compound & space group & system & method & remark & result \\
\hline
Cu(001) on InTaO4(010) (wolframite structure) & - & - & ML-r2SCAN+rVV10 & this method failed a lab check & work of separation 1.40 J/m² \\
melt-quenched amorphous As$_{43}$S$_{34}$Ga$_{8}$Si$_{8}$Se$_{7}$ & - & - & ML-r2SCAN+D3 & a learned potential made the glass & estimated gap without tail states 1.70 eV \\
lithium mercury aluminum selenide LiHg$_{2}$AlSe$_{4}$ & I$\bar{4}$2m & temperature: 300 & ML-r2SCAN+rVV10 & - & mean lattice thermal conductivity with one isotope of each element at 300 K by the Boltzmann equation in r2SCAN 0.68 W/(m K) \\
yttrium scandium telluride YSc$_{3}$Te$_{6}$ & P2$_{1}$/m & (101) facet, from the bulk band edges & ML-r2SCAN+rVV10 & - & ionization potential 5.29 eV \\
Ir1 Rb1 S1 Se1 & P$\bar{3}$m1 & - & ML-r²SCAN & - & formation energy -0.78 eV/atom \\
C$_{13}$H$_{10}$N$_{4}$O & P$\bar{1}$ & - & ML-r2SCAN+rVV10 & - & formation energy 0.01 eV/atom \\
NaBr·2H$_{2}$O & P2$_{1}$/c & - & ML-r2SCAN+rVV10 & - & hole mass 8.6 m_e \\
bismuth scandium oxide BiScO$_{4}$ & Cmmm & N dopant on an O site & ML-r2SCAN with HSE06 band edges & further charges may be stable & transition level above valence band (+1/0) 0.90 eV \\
Rh6Sn4B & P63/mmc & (10-10) surface & ML-r²SCAN & - & surface energy 1.44 J/m2 \\
Ba1 Ca2 Ge2 Li2 S4 Se2 & Ima2 & - & ML-HSE & - & estimated band gap 1.58 eV \\
zinc gallium zirconium nitride ZnGa$_{2}$ZrN$_{4}$ & I$\bar{4}$2m & Ga vacancy defect & ML-r2SCAN with HSE06 band edges & further charges may be stable & transition level above valence band (0/-1) 1.55 eV \\
Nd2Os3Ni5 & C2 & (100) surface & ML-r²SCAN & - & work function 3.30 eV \\
cobalt gallium selenide CoGa$_{2}$Se$_{4}$ & I$\bar{4}$ & - & ML-r2SCAN and PBEsol+U & - & static dielectric constant 10.8 \\
rubidium aluminum selenide Rb$_{3}$AlSe$_{3}$ & Fddd & - & ML-r2SCAN+rVV10 & - & hole mass 4.8 m_e \\
NaCa3Al6Si6O18(BO3)3(OH)4 & R3m & - & ML-r²SCAN & - & hole mass 5.9 m_e \\
crystalline NbTa on amorphous HfSiO4 & - & - & ML-r²SCAN & a learned potential made the glass; this method failed a lab check & effective work function 4.09 eV \\
NdO_x-inserted amorphous SiO$_{2}$/HfO$_{2}$ & - & - & ML-r²SCAN & a learned potential made the glass; this method failed a lab check; the HfO2 is largely crystalline & threshold shift -0.574 V \\
ML MoSSe (S side down) supported on tantalum nitride (110) & - & - & ML-r2SCAN+rVV10 with HSE06 band edges & this method failed a lab check & electron barrier 0.52 eV \\
crystalline W3Nb on amorphous ZrO2 & - & - & ML-r²SCAN & a learned potential made the glass; this method failed a lab check & effective work function 3.90 eV \\
strontium thallium tin sulfide SrTl$_{2}$SnS$_{4}$ & C222$_{1}$ & - & ML-r2SCAN+rVV10 & - & estimated band gap 1.63 eV \\
amorphous Hf$_{0.9}$Sc$_{0.1}$O$_{1.95}$/ML molybdenum diselenide & - & - & ML-r2SCAN with hybrid band edges & a learned potential made the glass; this method failed a lab check & electron barrier 1.95 eV \\
Bi1 Ge1 In4 & Pmma & - & ML-r²SCAN & - & plasma frequency 5.45 eV \\
ReCuAlSi & F-43m & - & ML-r²SCAN & - & shear modulus 46.4 GPa \\
KBaYSi2O7 & P21/c & P on Si's site, in the growth that favours it most & ML-r2SCAN with HSE06 band edges & further charges may be stable & formation energy with Fermi level in mid gap -0.14 eV \\
ZrReB3 & Cmcm & - & ML-r²SCAN & - & resistivity at 300 K 26.8 μΩ cm \\
Cu & Fm-3m & dilute Mn solute & ML-r²SCAN & - & heat of solution from its element 0.16 eV \\
Fe & P6/mmm & dilute Te solute & ML-r²SCAN & - & heat of solution from its element 1.36 eV \\
Ag1 Be1 Hg1 In1 Te4 & I$\bar{4}$ & - & ML-r²SCAN & - & bulk modulus 44.8 GPa \\
yttrium antimonide (100) (Fm$\bar{3}$m) contact to aluminum nitride (0001)A (P6$_{3}$mc), coincidence cell 2 & - & - & ML-r2SCAN+rVV10 with HSE06 band edges & this method failed a lab check & electron barrier 2.45 eV \\
Cr2 Fe1 Ni1 O8 & P1 & - & ML-r2SCAN+U & - & hole mass 14.2 m_e \\
Cr & Im$\bar{3}$m & dilute-limit Si incorporation & ML-r²SCAN & - & heat of solution from its element -0.51 eV \\
Ni$_{12}$Cr$_{3}$Ta intermetallic & P4/mmm & - & ML-r²SCAN & - & formation energy -0.07 eV/atom \\